These calculated values have been blurred a little, so none is exact.

For the E_seg,min of Mo in Cu at 750 K, approximate r²SCAN yields -0.8 eV.
In the case of C on O's site next to Mg on Ga's site in beta-Ga2O3 (C2/m), the Eb for neutral pair from neutral constituents (positive = bound) from approximate HSE is about 1.63 eV.
The entry for the interface of Si0.5Ge0.5 on Si(110) (remark: the alloy is an ordered stand-in) records the approximate r²SCAN valence band lineup (Si0.5Ge0.5 measured from Si) as about 0.3 eV.
The approximate r²SCAN data give the grain boundary segregation free energy for Pt alloyed with Te (T = 450 K) as about -1.00 eV.
Within approximate r2SCAN (VASP, relaxed, spin orbit: False), the ΔE_seg (bulk reference) for the In-doped a-Ni0.50Si0.50/Si contact (sample 3, dopant on Si site 1 in plane 4, with 4 Si neighbors) comes to about -0.1 eV.
Evaluating the ΔΦBn for B substituting for Ge in plane 1 at the interface of amorphous Ti0.50(Si,Ge)0.50 on Si0.5Ge0.5 (site 2, with 2 Ti, 2 Ge and 2 Si neighbors, sample 4) with approximate r2SCAN (VASP, relaxed) gives about 0.2 eV.
Density functional theory with approximate HSE puts the Eb for neutral pair from neutral constituents (positive = bound) for the Re-Cl pair (ReMo–ClS) in 2H-MoS2 (remark: the donor level of Re_Mo is probably too deep) at 0.4 eV.
Result for Si migration by the vacancy mechanism in Ni (Fm-3m, fcc, on Ni's site, paired with a vacancy of Ni), approximate r²SCAN level, solute–vacancy binding energy Eb (Eb > 0 for attraction): about 0.2 eV.
Applied to the GaSb/In0.1875Al0.625Ga0.1875Sb heterojunction on InAs(001), approximate HSE06+SOC gives the conduction band lineup (In0.1875Al0.625Ga0.1875Sb measured from GaSb) as 0.28 eV.
The approximate r²SCAN functional places the transfer energy from bulk Si to bulk Si0.5Ge0.5 for the Si0.5Ge0.5/Si(111) heterojunction with Ga on an interfacial Ge or Si site (1.95×10¹⁴ per cm²) (remark: the alloy is an ordered stand-in) at about -0.35 eV.
Approximate HSE predicts the E_seg (relative to bulk Al0.25Ga0.75As) for H as an interstitial at the interface of Al0.25Ga0.75As on GaAs(001) (1.56×10¹⁴ per cm²) to be -0.02 eV.
Applied to the vacancy-Al pair (VO–AlGe) in rutile GeO2 (P42/mnm, #136), approximate HSE gives the Eb for neutral pair from neutral constituents (positive = bound) as about 2.39 eV.
Based on approximate PBE0, the acceptor ionization energy (0/-1) for C on O's site next to N on O's site in HfO2 (Pca21) is estimated at about 3.78 eV.
Density functional theory with approximate PBE0 puts the transition level (+2/0) above Ev for F on O's site next to interstitial H in HfZrO4 (Pc, an ordered alloy) at about 4.64 eV.
Approximate r2SCAN+rVV10 with HSE06 band edges | Pnma SrTa2O6 (100) with a P4/mmm FePd (100) overlayer (remark: this method failed a lab check: a barrier's change between two metals on one substrate) | hole injection barrier | about 4.6 eV
The approximate r2SCAN (VASP, relaxed) number for the ΔE_seg (bulk reference) of P substituting for Ge in plane 4 (site 4, 3 Ge and 1 Si neighbors) at the a-Ti0.50(Si,Ge)0.50/Si0.5Ge0.5 interface, sample 4 is -0.16 eV.
